Estimated by a model fitted to DFT

| formula | symmetry | system | method | result |
|---|---|---|---|---|
| BAs | F-43m | Mo hopping via vacancies, zinc-blende, on B's site, paired with a vacancy of B, charge +1 | ML-predicted r2SCAN | migration enthalpy 3.98 eV |
| ZnO | - | Mo_i^+3, wurtzite | ML-estimated HSE06 | hopping barrier for long-range diffusion 1.29 eV |
| Sc2O3 | Ia-3 | migration of interstitial Co, bixbyite, charge 0 | ML-predicted r2SCAN | migration barrier 0.72 eV |
| HfO2 | Pca21 | mobile interstitial Ag in charge state -1, polar orthorhombic | surrogate r2SCAN | activation energy for migration 1.16 eV |
| AlN | P63mc | interstitial I diffusion, wurtzite, charge +1 | ML-predicted r2SCAN | rate-limiting migration barrier 1.46 eV |
| ZrO2 | - | 0 state of interstitial Co atoms, monoclinic | surrogate HSE06 | hopping barrier for long-range diffusion 2.01 eV |
| GeO2 | P3121 | C_i^0, α-quartz | estimated HSE06 | migration barrier 2.28 eV |
| SiC | F-43m | vacancy-assisted Hf on Si sites (with V_Si) [+1], 3C | estimated r2SCAN | hopping barrier for long-range diffusion 5.78 eV |
| LaAlO3 | R-3c | Ga_int^+1, rhombohedral | ML-HSE06 | energy barrier for diffusion (excluding formation) 1.04 eV |
| SiO2 | P3221 | interstitial Br diffusion, α-quartz, charge +1 | ML-r2SCAN | diffusion barrier 0.56 eV |
| silicon | - | In_i in the 0 charge state | estimated r2SCAN | hopping barrier for long-range diffusion 1.33 eV |
| Y3Al5O12 | Ia-3d | interstitial S atom, q = +2, garnet | ML-estimated r2SCAN | hopping barrier for long-range diffusion 1.24 eV |
| diamond | - | I_C-V_C pair, q = +1 | surrogate r2SCAN | energy barrier for diffusion (excluding formation) 10.59 eV |
| YF3 | Pnma | Co_int, q = 0, orthorhombic | ML-r2SCAN | migration energy 0.63 eV |
| zinc-blende GaP | - | O on P moving with a neighbouring V_P carrying total charge -2 | ML-predicted r2SCAN | migration enthalpy 2.8 eV |
| CdTe | F-43m | Hf_int [+4], zinc-blende | surrogate r2SCAN | migration enthalpy 1.48 eV |
| rhombohedral YOF | - | Br interstitial with charge -1 | surrogate r2SCAN | migration barrier 1.35 eV |
| HfSiO4 | I41/amd | 0 state of mobile interstitial W, zircon-type | ML-r2SCAN | rate-limiting migration barrier 1.15 eV |
| WS2 | P63/mmc | migration of interstitial Cr, bulk 2H, charge +3 | estimated r2SCAN | hopping barrier for long-range diffusion 1.36 eV |
| CaF2 | Fm-3m | vacancy-mediated Cu diffusion, fluorite-type, on Ca's site, paired with a vacancy of Ca, charge -3 | estimated HSE06 | migration energy 1.67 eV |
| SnO2 | P42/mnm | diffusing H interstitials in the -1 charge state, rutile | ML-r2SCAN | energy barrier for diffusion (excluding formation) 0.68 eV |
| Ru | P63/mmc | Li on the Ru site paired with a Ru vacancy, hcp | ML-predicted r2SCAN | kinetic barrier to long-range diffusion 1.91 eV |
| rhombohedral LiTaO3 | - | diffusing Au interstitials, q = -1 | ML-predicted r2SCAN | kinetic barrier to long-range diffusion 1.1 eV |
| MgO | - | Al_int with charge -1, rock-salt | surrogate HSE06 | migration barrier 1.04 eV |
| Al2O3 | C2/m | As interstitial carrying total charge +1, θ-phase | ML-estimated r2SCAN | energy barrier for diffusion (excluding formation) 0.45 eV |
| ZnSe | F-43m | interstitial Ru diffusion, zinc-blende, charge +1 | ML-estimated r2SCAN | migration barrier 0.61 eV |
| InP | F-43m | vacancy-mediated Cl_P (V_P partner), q = +1, zinc-blende | surrogate r2SCAN | rate-limiting migration barrier 2.2 eV |
| NiSi2 | Fm-3m | vacancy-mediated Sn diffusion, fluorite-type, on Ni's site, paired with a vacancy of Ni | ML-estimated r2SCAN | migration barrier 3.54 eV |
| cuprite Cu2O | - | Au atom at an interstitial site carrying total charge +1 | surrogate r2SCAN | diffusion barrier 0.53 eV |
| fcc Al | - | Al-site Ga with an adjacent Al vacancy | surrogate r2SCAN | diffusion barrier 0.85 eV |
| zinc-blende AlAs | - | Ta atom at an interstitial site with charge 0 | ML-estimated HSE06 | migration energy 1.93 eV |
| GaAs | - | interstitially diffusing O [0], zinc-blende | surrogate r2SCAN | migration barrier 1.82 eV |